ML-HSE06 gives the (11-20) surface plane of rhombohedral Al2As2O7Sr (No. 167) (from the bulk band edges) an ionization energy of 7.40 eV. ML-r2SCAN predicts that the (011) surface plane of orthorhombic BCsNa2O3 (No. 59) (from the bulk band edges) has an ionization energy of 2.79 eV.